Estimates, from a fitted model

# ML-estimated second-order elastic constant C44 [GPa]; ML-estimated hardness [gigapascals]
Nd2Sn2S7 = 39.2, 3.14
potassium calcium fluoride = 20.5, 0.90
Be22W0.15Re0.85 = 142, 11.8
SrSi3Ni3F20 = 38.9, 4.47
GeC = 178, 24.4
Rb3LiCr2O8 = 12.3, 1.97
Si4NiMo3O15 = 74, 13.2
VInN = 71, 6.7